To the reader: each result here is what a machine-learned model estimates the named functional would give, not a calculation or measurement. Some random noise has been added.

For Cd occupying one Ga site and one Au atom in an interstitial position side by side in GaAs, the pair binding strength (energy by which the neutral pair lies below its separate neutral constituents) expected from estimated HSE06 is 1.17 eV.
Applied to ZnO with interstitial Na sitting right next to one Ti atom in an interstitial position, estimated HSE06 gives the neutral-state binding energy as 0.92 eV.
For the pair binding strength (energy by which the neutral pair lies below its separate neutral constituents) of the nearest-neighbour configuration of one Mo atom in place of a host Be atom and the Li interstitial in wurtzite BeO, estimated HSE06 yields about 0.5 eV.
The estimated HSE06 number for the neutral-pair binding energy of a single W interstitial paired with the Al interstitial at nearest-neighbour distance in rutile TiO2 is -1.0 eV.
The predicted binding energy (cost of moving the two defects far apart, all species neutral) for the first-neighbour pair formed by the Pt_i defect and a single Pd interstitial in SnO2 (P42/mnm), using estimated HSE06, is about 1.8 eV.
For a system consisting of the nearest-neighbour pair of B at a site normally held by Ga and one Al atom in place of a host Ga atom in GaN, the estimated HSE06 binding energy (cost of moving the two defects far apart, all species neutral) is 0.9 eV.
Entry for interstitial S and Hf substituting for N in adjacent positions in the orthorhombic Si2N2O lattice: estimated HSE06 neutral-pair binding energy (positive when the pair is more stable than its separate neutral parts) = about 3.9 eV.
In this work, the defect-pair binding energy (all species neutral, positive for attraction) for a pair of adjacent defects in monolayer WS2 comprising an added Cu atom on top of the layer and the Au-on-W substitution at the estimated HSE06 level is 2.4 eV.
The estimated HSE06 neutral complex binding energy for the first-neighbour pair formed by a single P atom replacing Ga and W at an interstitial site in In0.5Ga0.5As, with In and Ga in alternate (001) planes (the real alloy is mostly random) is about 2.31 eV.
For the Na interstitial directly beside Sb at a site normally held by O in Ga2O3 (C2/m), the pair dissociation energy (energy needed to split the neutral pair into isolated neutral defects) expected from estimated HSE06 is 1.41 eV.
Method: estimated HSE06; property: pairing energy (isolated neutral defects minus neutral pair, positive if bound); structure: a pair of adjacent defects in θ-Al2O3 comprising Zr at an interstitial site and a single vanadium atom replacing Al; value: 3.4 eV.
At the estimated HSE06 level, the pair binding energy (neutral charge states, negative if unbound) for an extra C atom between lattice sites with N on the O sublattice as its nearest neighbour in HfZrO4 (Pc) is about 3.0 eV.
System: rhombohedral LaAlO3 containing C substituting for O and Si substituting for O as nearest neighbours; functional: estimated HSE06; neutral-pair binding energy (positive when the pair is more stable than its separate neutral parts): 2.8 eV.
Based on estimated HSE06, the pairwise binding energy for the first-neighbour pair formed by the Li_Zn substitutional defect and one Zr atom in place of a host Zn atom in ZnS (remark: all defects neutral) is estimated at 3.73 eV.
